Approximate values: calculated results with some random noise added.

Evaluating the migration barrier (along [1 0 1]) for Sn migration by the interstitial mechanism in HfO2 (P21/c, monoclinic, charge 0) with approximate HSE06 gives 2.31 eV.
For interstitial Be diffusion in rutile GeO2 (P42/mnm, q = +2), the approximate r²SCAN upper bound on the migration barrier (in all three dimensions) is 2.88 eV.
Question: For H in an interfacial interstitial site of the Si-on-Si0.75Ge0.25(001) heterostructure (0.83×10¹⁴ per cm²) (remark: the alloy is an ordered stand-in), what is the segregation energy (from the interior of Si) in approximate r²SCAN? Answer: 0.04 eV.
The approximate HSE06 result for the binding energy (positive if they attract) (Fermi level at the valence band's top) of a nearest-neighbor Cl_Se–N_Se pair in 2H-WSe2 is about 0.3 eV.
Question: For Ga on Ge's site next to a vacancy of O in rutile GeO2 (P42/mnm), what is the binding energy (positive if they attract) (Fermi level at the conduction band's bottom) in approximate HSE06? Answer: about 0.0 eV.
The predicted transition level above valence band (0/-1) for Lu on Hf's site next to Si on Hf's site in monoclinic HfO2 (P21/c), using approximate r²SCAN, is 0.11 eV.
